Rough figures, taken from calculations and perturbed at random

compound, symmetry, system, functional, remark, -3/-4 thermodynamic level below the CBM [eV]
wurtzite GaN, P63mc, Cd on Ga's site next to a vacancy of Ga, approximate HSE06, Cd_Ga–v_Ga(-4) may not be converged; Cd_Ga–v_Ga can rearrange into a lower defect, 0.44